Approximate values: calculated results with some random noise added.

This section concerns Ni hopping between interstitial positions in polar orthorhombic HfO2 (q = 0), whose ΔEm ([0 0 1] direction) in approximate r2SCAN is 1.4 eV.
For Si on Hf's site next to Ta on Hf's site in HfO2 (Pca21) (remark: some electrons of Si_Hf–Ta_Hf(-4) may be the host's own; the host may rearrange around Si_Hf–Ta_Hf(-4)), the approximate HSE06 transition level (2-/4-) above Ev is 5.52 eV.
Next is a Zr substitutional on Hf neighboring a Si substitutional on Hf in monoclinic HfO2, where approximate PBE0 puts the donor level (+/0) above Ev at about 1.15 eV.
The predicted metastable double donor level (2+/+) below Ec for a S substitutional on O neighboring a Ca substitutional on Hf in monoclinic HfO2 (P21/c), using approximate HSE06, is about 3.11 eV.
With the approximate HSE06 functional, the metastable triple acceptor level (2-/3-) above Ev for an Y substitutional on Zr neighboring a Sr substitutional on Zr in baddeleyite (ZrO2) works out to 0.82 eV.
The table lists the approximate dielectric-dependent hybrid+SOC valence-band edge of β-Al1.25Ga0.75O3 above that of β-AlGaO3 for the β-Al1.25Ga0.75O3–β-AlGaO3 heterointerface, pseudomorphic on β-AlGaO3(001) (remark: this method failed a lab check: barrier for holes) as 0.00 eV.
Evaluating the pair binding energy for N_O (q = 0) + Li_i (q = +1) ⇌ (N_O-Li_i) (q = +1) (positive means attraction) for interstitial Li neighboring a N substitutional on O in α-quartz SiO2 with approximate PBE0 gives 0.02 eV.
For the activation energy of the diffusion coefficient for Mg migration by the vacancy mechanism in Pt (Fm-3m, fcc, on Pt's site, paired with a vacancy of Pt), the approximate r2SCAN value is about 1.46 eV.
The predicted dopant segregation energy (interface minus Si bulk) for Al in place of Ge or Si at the interface of Si0.5Ge0.5 on Si(001) (1.69×10¹⁴ per cm²) (remark: the alloy is an ordered stand-in), using approximate r2SCAN, is about -0.33 eV.
